| formula | functional | remark | work of separation W_sep [J m-2] |
|---|---|---|---|
| cubic SiC₂N₄(100) deposited on orthorhombic Ba₃P₄(010) | ML-r2SCAN+rVV10 | this method failed a lab check | 1.08 |